{"formula": "amorphous Si75B25 oxynitride with 23% N", "xc": "ML-r2SCAN with HSE06's shift", "remark": "a learned potential made the glass; this method failed a lab check", "index of refraction (n) for 633 nm light": 1.57}
{"formula": "amorphous Al57Si35Hf8 oxynitride with 7% N", "xc": "ML-r2SCAN with HSE06's shift", "remark": "a learned potential made the glass; this method failed a lab check", "index of refraction (n) for 633 nm light": 1.68}
{"formula": "a-SnO2-ZnO (molar ratio 89:11)", "xc": "ML-r2SCAN with HSE06's shift", "remark": "a learned potential made the glass; this method failed a lab check", "index of refraction (n) for 633 nm light": 2.09}
{"formula": "amorphous Si57K26P17 oxide", "xc": "ML-r2SCAN with HSE06's shift", "remark": "a learned potential made the glass; this method failed a lab check", "index of refraction (n) for 633 nm light": 1.47}
{"formula": "a-TiO2–ZnO–Na2O–Ta2O5 (62.4 mol% TiO2, 22 mol% ZnO, 9.2 mol% Na2O, 6.4 mol% Ta2O5)", "xc": "ML-r2SCAN with HSE06's shift", "remark": "a learned potential made the glass; this method failed a lab check", "index of refraction (n) for 633 nm light": 2.19}
{"formula": "a-TiO2–Bi2O3 (72.6 mol% TiO2, 27.4 mol% Bi2O3)", "xc": "ML-r2SCAN with HSE06's shift", "remark": "a learned potential made the glass; this method failed a lab check", "index of refraction (n) for 633 nm light": 2.43}
{"formula": "amorphous Hf73Zr20Ba7 oxide", "xc": "ML-r2SCAN with HSE06's shift", "remark": "a learned potential made the glass; this method failed a lab check", "index of refraction (n) for 633 nm light": 2.08}
{"formula": "amorphous Si62Zr38 oxynitride with 65% N", "xc": "ML-r2SCAN with HSE06's shift", "remark": "a learned potential made the glass; this method failed a lab check", "index of refraction (n) for 633 nm light": 2.20}
{"formula": "a-HfO2–P2O5 (67.5 mol% HfO2, 32.5 mol% P2O5)", "xc": "ML-r2SCAN with HSE06's shift", "remark": "a learned potential made the glass; this method failed a lab check", "index of refraction (n) for 633 nm light": 1.75}
{"formula": "a-WO3–SiO2 (82 mol% WO3, 18 mol% SiO2)", "xc": "ML-r2SCAN with HSE06's shift", "remark": "a learned potential made the glass; this method failed a lab check", "index of refraction (n) for 633 nm light": 1.84}
{"formula": "amorphous B71Al18Si6Mg5 oxide", "xc": "ML-r2SCAN with HSE06's shift", "remark": "a learned potential made the glass; this method failed a lab check", "index of refraction (n) for 633 nm light": 1.50}
{"formula": "a-Al2O3–ZrO2–Nb2O5 (47.4 mol% Al2O3, 49.6 mol% ZrO2, 3 mol% Nb2O5)", "xc": "ML-r2SCAN with HSE06's shift", "remark": "a learned potential made the glass; this method failed a lab check", "index of refraction (n) for 633 nm light": 1.91}
{"formula": "amorphous Ge72Si28 oxynitride with 10% N", "xc": "ML-r2SCAN with HSE06's shift", "remark": "a learned potential made the glass; this method failed a lab check", "index of refraction (n) for 633 nm light": 1.66}
{"formula": "a-Hf0.9Y0.1O1.37N0.39", "xc": "ML-r2SCAN with HSE06's shift", "remark": "a learned potential made the glass; this method failed a lab check", "index of refraction (n) for 633 nm light": 2.25}
{"formula": "a-ZrO2–Sc2O3 (95.3 mol% ZrO2, 4.7 mol% Sc2O3)", "xc": "ML-r2SCAN with HSE06's shift", "remark": "a learned potential made the glass; this method failed a lab check", "index of refraction (n) for 633 nm light": 2.20}
{"formula": "a-SiO2–MgO–TiO2–B2O3 (69.4 mol% SiO2, 19.4 mol% MgO, 9.2 mol% TiO2, 2 mol% B2O3)", "xc": "ML-r2SCAN with HSE06's shift", "remark": "a learned potential made the glass; this method failed a lab check", "index of refraction (n) for 633 nm light": 1.58}
{"formula": "amorphous Si43B42P8Zn7 oxide", "xc": "ML-r2SCAN with HSE06's shift", "remark": "a learned potential made the glass; this method failed a lab check", "index of refraction (n) for 633 nm light": 1.48}
{"formula": "amorphous Si69B21Al10 oxide", "xc": "ML-r2SCAN with HSE06's shift", "remark": "a learned potential made the glass; this method failed a lab check", "index of refraction (n) for 633 nm light": 1.47}
{"formula": "a-SiO2–SrO–Al2O3 (62.8 mol% SiO2, 32.5 mol% SrO, 4.7 mol% Al2O3)", "xc": "ML-r2SCAN with HSE06's shift", "remark": "a learned potential made the glass; this method failed a lab check", "index of refraction (n) for 633 nm light": 1.58}
{"formula": "a-ZrO2–La2O3–SiO2–Ta2O5 (65.9 mol% ZrO2, 13.8 mol% La2O3, 14.4 mol% SiO2, 6 mol% Ta2O5)", "xc": "ML-r2SCAN with HSE06's shift", "remark": "a learned potential made the glass; this method failed a lab check", "index of refraction (n) for 633 nm light": 2.07}
{"formula": "amorphous Si59Ge19B16Zr6 oxide", "xc": "ML-r2SCAN with HSE06's shift", "remark": "a learned potential made the glass; this method failed a lab check", "index of refraction (n) for 633 nm light": 1.52}
{"formula": "a-Ta2O5–WO3–GeO2 (37 mol% Ta2O5, 39.7 mol% WO3, 23.3 mol% GeO2)", "xc": "ML-r2SCAN with HSE06's shift", "remark": "a learned potential made the glass; this method failed a lab check", "index of refraction (n) for 633 nm light": 1.96}
{"formula": "a-In2O3–ZnO–HfO2 (33.3 mol% In2O3, 36 mol% ZnO, 30.7 mol% HfO2)", "xc": "ML-r2SCAN with HSE06's shift", "remark": "a learned potential made the glass; this method failed a lab check", "index of refraction (n) for 633 nm light": 2.08}
{"formula": "amorphous Si63Na27Ge10 oxide", "xc": "ML-r2SCAN with HSE06's shift", "remark": "a learned potential made the glass; this method failed a lab check", "index of refraction (n) for 633 nm light": 1.50}